Calculated results with some random noise added

monoclinic HfO2 [P21/c], substitutional Ta on the Hf site and the C_O substitutional defect on neighbouring sites / approximate HSE06 (remark: C_O–Ta_Hf(+7) may not be converged; the host may rearrange around C_O(+6); C_O(+6) may not be converged) / reaction energy gain for C_O(+6) + Ta_Hf(+1) → C_O–Ta_Hf(+7): -2.25 eV
zinc-blende GaAs, 1NN complex of Te occupying one As site with one As atom in place of a host Ga atom / approximate HSE06 / defect-pair binding energy for As_Ga(0) + Te_As(+1) → As_Ga–Te_As(+1): 0.14 eV
tetragonal GeO2, interstitial H atom with F at a site normally held by O as its nearest neighbour / approximate HSE06 / binding energy evaluated at the valence band's top: -0.26 eV
wurtzite GaN, one F atom in an interstitial position adjacent to Al substituting for Ga / approximate HSE06 (remark: Al_Ga–F_i can rearrange into a lower defect; F_i can rearrange into a lower defect) / complex binding energy for total charge +1: 0.65 eV
corundum (Al2O3), C occupying one Al site as a nearest neighbour of the Zr_Al substitutional defect / approximate HSE06 (remark: C_Al–Zr_Al(-3) has rearranged away from the named sites; the host may rearrange around C_Al–Zr_Al(-3); the host may rearrange around C_Al(-3)) / defect-pair binding energy for C_Al(-3) + Zr_Al(0) → C_Al–Zr_Al(-3): 2.6 eV
α-quartz SiO2, Al_Si substitution next to C on the O site / approximate HSE06 (remark: Al_Si–C_O(+3) may not be converged) / binding energy (positive if they attract) (Al_Si(+1) + C_O(+2) → Al_Si–C_O(+3)): 5.65 eV
4H-SiC, Be occupying one Si site and B on the Si sublattice side by side / approximate HSE06 / binding energy in the neutral charge state: 0.75 eV
MgO [Fm-3m], nearest-neighbour pair of Li substituting for Mg and N at a site normally held by O / approximate HSE06 / association energy for Li_Mg(-1) + N_O(0) → Li_Mg–N_O(-1): 0.03 eV
β-Si3N4, V_N vacancy paired with interstitial H / approximate HSE06 / binding energy of the pair in charge state +2: 0.37 eV
diamond cubic Si [Fd-3m], Pt_Si substitutional defect directly beside one N atom in place of a host Si atom / approximate HSE06 / binding energy for N_Si(+1) + Pt_Si(0) → N_Si–Pt_Si(+1): 1.84 eV
beta-Ga2O3 [C2/m], substitutional In on the Ga sublattice paired with Ti in place of one Ga atom / approximate HSE06 / binding energy (positive if they attract) (Fermi level at the conduction band's bottom): 0.22 eV
monoclinic ZrO2 [P21/c], extra F atom between lattice sites paired with one Ca atom in place of a host Zr atom at nearest-neighbour distance / approximate HSE06 (remark: Ca_Zr–F_i(-1) can rearrange into a lower defect; the host may rearrange around Ca_Zr–F_i(-1); Ca_Zr–F_i can rearrange into a lower defect; the host may rearrange around Ca_Zr(0); the host may rearrange around F_i(0); F_i can rearrange into a lower defect) / binding energy (positive if they attract) (between neutral defects): 0.44 eV
cubic Y2O3 [Ia-3], 1NN complex of the Si_Y substitutional defect with one H atom in an interstitial position / approximate HSE06 (remark: Si_Y–H_i(-2) has rearranged away from the named sites; some electrons of Si_Y(-2) may be the host's own) / binding energy at E_F = the conduction band's bottom: -0.37 eV
bixbyite In2O3, extra, interstitial oxygen atom beside titanium at an indium site / approximate HSE06 / binding energy (positive if they attract) (Fermi level at the conduction band's bottom): 1.32 eV
cubic Sc2O3 [Ia-3], nearest-neighbor pair of Si substituting for Sc and N replacing an O atom / approximate HSE06 / charge-neutral pair binding energy: 3.71 eV